{"formula": "InGaP (In content 87.5%)/InAlAs (In content 50%) heterostructure grown on Si₀.₆₂₅Ge₀.₃₇₅(110)", "xc": "ML-HSE06 with spin–orbit coupling", "remark": "this method failed a lab check", "barrier height for electrons going from In₀.₈₇₅Ga₀.₁₂₅P to In₀.₅Al₀.₅As [eV]": 0.05}
{"formula": "InGaSb (In content 25%)/CdSSe (Se content 18.75%) heterostructure grown on GaSb(001)", "xc": "ML-HSE06 with spin–orbit coupling", "remark": "this method failed a lab check", "barrier height for electrons going from In₀.₂₅Ga₀.₇₅Sb to CdS₀.₈₁₂₅Se₀.₁₈₇₅ [eV]": -0.45}
{"formula": "In₀.₃₁₂₅Al₀.₆₈₇₅As₀.₁₂₅P₀.₈₇₅/In₀.₅Ga₀.₅As₀.₈₁₂₅P₀.₁₈₇₅ heterostructure grown on In₀.₁₂₅Al₀.₈₇₅As(001)", "xc": "ML-HSE06 with spin–orbit coupling", "remark": "this method failed a lab check", "barrier height for electrons going from In₀.₃₁₂₅Al₀.₆₈₇₅As₀.₁₂₅P₀.₈₇₅ to In₀.₅Ga₀.₅As₀.₈₁₂₅P₀.₁₈₇₅ [eV]": -0.32}
{"formula": "Zn0.5Mg0.5Se/AlP on GaAs0.9375P0.0625(001)", "xc": "ML-HSE06 with spin–orbit coupling", "remark": "this method failed a lab check", "barrier height for electrons going from Zn₀.₅Mg₀.₅Se to AlP [eV]": -0.43}
{"formula": "CdSTe (Te content 87.5%)/CdTe heterostructure grown on CdSe₀.₃₁₂₅Te₀.₆₈₇₅(001)", "xc": "ML-HSE06 with spin–orbit coupling", "remark": "this method failed a lab check", "barrier height for electrons going from CdS₀.₁₂₅Te₀.₈₇₅ to CdTe [eV]": 0.17}
{"formula": "InGaAs (In content 62.5%)/InP heterostructure grown on In₀.₅₆₂₅Al₀.₄₃₇₅P(001)", "xc": "ML-HSE06 with spin–orbit coupling", "remark": "this method failed a lab check", "barrier height for electrons going from In₀.₆₂₅Ga₀.₃₇₅As to InP [eV]": 0.34}
{"formula": "In₀.₆₂₅Al₀.₃₇₅As₀.₅₆₂₅P₀.₄₃₇₅/In₀.₁₂₅Al₀.₁₂₅Ga₀.₇₅As₀.₈₁₂₅P₀.₁₈₇₅ heterostructure grown on GaP(001)", "xc": "ML-HSE06 with spin–orbit coupling", "remark": "this method failed a lab check", "barrier height for electrons going from In₀.₆₂₅Al₀.₃₇₅As₀.₅₆₂₅P₀.₄₃₇₅ to In₀.₁₂₅Al₀.₁₂₅Ga₀.₇₅As₀.₈₁₂₅P₀.₁₈₇₅ [eV]": 0.26}
{"formula": "AlGaN (Al content 81.25%)/InAlN (In content 37.5%) heterostructure grown on InN(0001)", "xc": "ML-HSE06 with spin–orbit coupling", "remark": "this method failed a lab check", "barrier height for electrons going from Al₀.₈₁₂₅Ga₀.₁₈₇₅N to In₀.₃₇₅Al₀.₆₂₅N [eV]": -0.80}